formula; method; remark; total dielectric constant (electronic + ionic)
amorphous In₂₄Ga₁₃Mg₃.₇O₅₉.₃; ML-DFT-r2SCAN; a learned potential made the glass; 14.3